Estimates for ideal, clean interfaces

Calculations on the cubic hafnium nitride (100)/tetragonal lanthanum oxyfluoride (001) interface with estimated r²SCAN+rVV10 (remark: this method failed a lab check: work of separation) yield a W$_{sep}$ of 1.54 J m-2. With estimated r²SCAN+rVV10, we obtain for the fcc silver(100)/hexagonal zirconium diboride (0001) interface a W$_{sep}$ of 3.21 J m-2. Calculations on the hexagonal magnesium(10$\bar{1}$1)/hexagonal Pd$_2$Ge(11$\bar{2}$1) interface with estimated r²SCAN+rVV10 yield a W$_{sep}$ of 2.32 J m-2. With estimated r²SCAN+rVV10, we obtain for I4/mmm Mn2Au(001) on P4/mbm YB4(001) a W$_{sep}$ of 3.7 J m-2. With estimated r²SCAN+rVV10, we obtain for the cubic cobalt monosilicide (100)/triclinic Te$_3$SeO$_8$(001) interface (remark: this method failed a lab check: work of separation) a W$_{sep}$ of 0.78 J m-2. With estimated r²SCAN+rVV10, we obtain for a platinum(001) coating on tin dioxide (110) (remark: this method failed a lab check: a work of adhesion's change between two substrates) a W$_{sep}$ of 1.73 J m-2. With estimated r²SCAN+rVV10, we obtain for I4/mmm Bi2O2Se(103) on Pm-3m KZnF3(110) a W$_{sep}$ of 0.65 J m-2. With estimated r²SCAN+rVV10, we obtain for I-42d CuBS2(110) on R-3m LiCoO2(10-14) a W$_{sep}$ of 0.57 J m-2.